Rough figures, taken from calculations and perturbed at random

Formula & Space group & System & Functional & Remark & Result \\
\hline
Ge & - & migration of the Hf interstitial, charge state +2, unpaired electrons: 2 & approximate r2SCAN & - & energy barrier for three-dimensional migration 2.17 eV \\
monoclinic ZrO$_2$ & P2$_1$/c, no. 14 & migration of the F interstitial, charge state -1 & approximate HSE06 & The lowest form's or the saddle's largest moves, in the smaller cell and then in HSE06, add up to over 0.8 Å, so HSE06's value is less sure & ΔE$_m$ for migration in the (1 0 0) plane 1.42 eV \\